Machine-learning estimates, not calculations

Formula	Theory	Remark	Work of separation W_sep [J m-2]
cubic MgAg(111)/tetragonal YB₄(100) interface	ML-r2SCAN+rVV10	-	2.24
hexagonal Hf₅Ge₃(101̄0)/orthorhombic Hf₃AlN(010) interface	ML-r2SCAN+rVV10	-	4.08
hexagonal TaB₂(0001)/hexagonal Cr₂AlC(0001) interface	ML-r2SCAN+rVV10	-	5.97
Fm-3m LaMg3(111) on Pmn21 WTe2(001)	ML-r2SCAN+rVV10	-	1.16
Ag(111) in contact with LaAlO₃(101̄0)	ML-r2SCAN+rVV10	this method failed a lab check: a work of adhesion's change between two substrates	0.72
Pd(111) in contact with MgWO₄(1̄11)	ML-r2SCAN+rVV10	this method failed a lab check: a work of adhesion's change between two substrates	0.96
monoclinic Pd₇Se₂(100)/orthorhombic Cu₂GeTe₃(121) interface	ML-r2SCAN+rVV10	-	1.74
I4/mcm V5Si3(101) on R-3c TeO3(01-12)	ML-r2SCAN+rVV10	this method failed a lab check: work of separation	6.74
Cmcm YGe3(001) on P4/mmm BaNb7O9(001)	ML-r2SCAN+rVV10	-	1.11
Mn5Si3-type Y₅Si₃(101̄0)/half-Heusler ZrCoBi(110) interface	ML-r2SCAN+rVV10	this method failed a lab check: work of separation	2.44
P42/mnm ZnF2(100) on P213 OsSi(100)	ML-r2SCAN+rVV10	-	0.97
R-3m Ti8C5(01-12) on Fm-3m ScSb(100)	ML-r2SCAN+rVV10	-	2.29
Pna21 ZnSiN2(010) on P43212 ZnP2(001)	ML-r2SCAN+rVV10	-	1.44
hexagonal NbAu₂(101̄0)/tetragonal MnAl(001) interface	ML-r2SCAN+rVV10	-	4.4
tetragonal NbPd₃(112)/rhombohedral IrF₃(0001) interface	ML-r2SCAN+rVV10	this method failed a lab check: work of separation	2.89
γ-Ni(110)/orthorhombic P₂O₅(100) interface	ML-r2SCAN+rVV10	this method failed a lab check: work of separation	0.57